Machine-learning estimates, not calculations

Cu3Au (111) deposited on HfSiO4 (100) by estimated r2SCAN+rVV10 (remark: this method failed a lab check: a work of adhesion's change between two substrates) → interfacial cleavage energy 0.77 J m⁻²
orthorhombic YGe3 (001) on top of hexagonal WC (10-10) by estimated r2SCAN+rVV10 → work of separation (WoS) 2.8 J m⁻²
cubic Mo (111) on top of rhombohedral KYS2 (10-11) by estimated r2SCAN+rVV10 (remark: this method failed a lab check: work of separation) → work of separation (WoS) 1.17 J m⁻²
TiSi2 (111) [Fddd] on top of cubic Cu3NbSe4 (110) by estimated r2SCAN+rVV10 (remark: this method failed a lab check: work of separation) → work of separation (WoS) 0.91 J m⁻²
cubic MgAg (100) on top of tetragonal HfSiS (001) by estimated r2SCAN+rVV10 → work of separation (WoS) 0.95 J m⁻²
trigonal Co2AlSi2 (01-11) on top of tetragonal CaWO4 (001) by estimated r2SCAN+rVV10 (remark: this method failed a lab check: work of separation) → work of separation (WoS) 0.94 J m⁻²
orthorhombic Nb2B3 (111) on top of cubic AuZn (100) by estimated r2SCAN+rVV10 → work of separation (WoS) 2.9 J m⁻²
tetragonal CuInS2 (110) on top of orthorhombic CaSnO3 (001) by estimated r2SCAN+rVV10 → work of separation (WoS) 1.23 J m⁻²
I41md NbP(001) on P-421m BaS3(100) by estimated r2SCAN+rVV10 (remark: this method failed a lab check: work of separation) → work of separation (WoS) 3.14 J m⁻²
orthorhombic WTe2 (001) on top of trigonal CaO2H2 (0001) by estimated r2SCAN+rVV10 (remark: this method failed a lab check: work of separation) → work of separation (WoS) 0.24 J m⁻²
orthorhombic Cu2GeTe3 (101) on top of rhombohedral Ca2AsI (0001) by estimated r2SCAN+rVV10 (remark: this method failed a lab check: work of separation) → work of separation (WoS) 0.26 J m⁻²
cubic Pd (110) on top of monoclinic In2Ge2O7 (010) by estimated r2SCAN+rVV10 (remark: this method failed a lab check: work of separation) → work of separation (WoS) 1.63 J m⁻²
P21212 Pd7Se4(010) on Cmcm TiSi2(010) by estimated r2SCAN+rVV10 → work of separation (WoS) 3.35 J m⁻²
rhombohedral Ni3S2 (01-12) on top of cubic ZrRu (100) by estimated r2SCAN+rVV10 → work of separation (WoS) 4.3 J m⁻²
tetragonal CuAu (001) on top of hexagonal BeO (11-20) by estimated r2SCAN+rVV10 (remark: this method failed a lab check: work of separation) → work of separation (WoS) 1.02 J m⁻²
cubic PrHg (100) on top of trigonal Sm2O2Se (01-11) by estimated r2SCAN+rVV10 (remark: this method failed a lab check: work of separation) → work of separation (WoS) 2.01 J m⁻²
cubic NdMg2 (111) on top of cubic LiGa (100) by estimated r2SCAN+rVV10 → work of separation (WoS) 1.88 J m⁻²
cubic Ag (110) on top of tetragonal CuAl2 (101) by estimated r2SCAN+rVV10 → work of separation (WoS) 2.03 J m⁻²
cubic ScNi2 (100) on top of tetragonal ZnSb2O6 (100) by estimated r2SCAN+rVV10 (remark: this method failed a lab check: work of separation) → work of separation (WoS) 4.66 J m⁻²
orthorhombic Ni3B (010) on top of cubic YH2 (110) by estimated r2SCAN+rVV10 → work of separation (WoS) 2.9 J m⁻²
Pm-3m PaIr3(110) on Pbam Bi2Al4O9(010) by estimated r2SCAN+rVV10 (remark: this method failed a lab check: work of separation) → work of separation (WoS) 2.07 J m⁻²
tetragonal YSi2 (001) on top of tetragonal La2O2Te (101) by estimated r2SCAN+rVV10 (remark: this method failed a lab check: work of separation) → work of separation (WoS) 0.69 J m⁻²
tetragonal TiGa3 (001) on top of trigonal Ta2N (0001) by estimated r2SCAN+rVV10 → work of separation (WoS) 4.6 J m⁻²
tetragonal W2B (101) on top of hexagonal Hf (0001) by estimated r2SCAN+rVV10 → work of separation (WoS) 5.36 J m⁻²